crystal  symmetry  theory  result
Y2Pt5In  Pbam  ML-r²SCAN  reflectivity for light of wavelength 633 nm 59.0 %
Ru₃Ge  P2₁/m  ML-PBEsol  magnetic moment 0.000 Bohr magnetons per atom
SrLa₂Mg₁₀ZrSi₄  Cmcm  ML-r²SCAN  44 component of the elastic stiffness tensor in Voigt notation 38.4 GPa
Co₁₆Ni₈Pt₃  P-3m1  ML-r²SCAN  magnetic moment 1.381 Bohr magnetons per atom